Estimates, from a fitted model

# ML-estimated band gap [eV]; ML-estimated total thermal conductivity [W/(cm K)]; ML-estimated fusion temperature [kelvins]; ML-estimated formation enthalpy [eV per atom]; ML-estimated volume per atom [Å³]
TlH₆Cl₃O₁₂ 5.19, 0.0102, 383, -0.44, 12.34
RbAg₂TeS₆ 2.05, 0.00480, 741, -0.32, 25.4
LiB3PbS6 2.58, 0.0152, 969, -0.65, 19.07
NaGdSSe 3.30, 0.0222, 1679, -1.99, 24.7
Na₂Hf₀.₅₃Zr₀.₄₇O₃ (C2/c) 5.30, 0.0268, 1894, -2.90, 12.65
Ge₀.₃₆Mn₀.₆₄Se 1.51, 0.0183, 1150, -0.59, 21.9
BaCeS₃ 2.16, 0.0143, 1753, -2.29, 27.6
Zr₀.₈₉Ti₀.₁₁O₂ 4.18, 0.0358, 2340, -3.71, 11.38
KIn₁.₀₅W₀.₉₅O₆ (Fd3̄m) 3.42, 0.0226, 1386, -2.00, 15.44
CaF1.92N0.08 8.49, 0.0392, 1496, -4.07, 13.53
RbSc(SO3)2 5.47, 0.0196, 1083, -2.22, 15.76
Cd₀.₁₁Zn₀.₈₉Te 2.18, 0.0435, 1408, -0.59, 28.7
AgGaS₀.₆O₁.₄ 2.37, 0.0110, 1317, -1.21, 15.49
ordered K₀.₅Cs₀.₅Se₂ 1.75, 0.0054, 708, -0.77, 34.4
Tl2Te2.5Se0.5 (C2/c) 0.56, 0.00441, 650, -0.19, 32.5
Mg₀.₇₆Mn₀.₂₄SiN₂ 4.45, 0.101, 1972, -1.31, 11.07
Bi₁.₈In₀.₂Se₃ 0.61, 0.0065, 984, -0.34, 28.1
Ba₃Bi₂SeO₉ 2.58, 0.0102, 1401, -2.04, 16.68
BaGd₁.₉₆Er₀.₀₄Te₄ 1.34, 0.0093, 1659, -1.74, 35.2
Al₀.₉₆In₀.₀₄GaAs₂ 1.97, 0.111, 1492, -0.50, 22.7
Cd₀.₃₉Hg₀.₆₁Se 0.64, 0.0100, 1125, -0.41, 28.3
Ca₂V₂BiNO₁₁ 2.75, 0.0155, 1205, -2.19, 13.35
Ba₂ScSbTe₆ 0.59, 0.0057, 1258, -1.21, 34.2
Cs₂Y₂Sb₂Fe₂Se₉ 0.86, 0.0067, 1186, -1.10, 29.7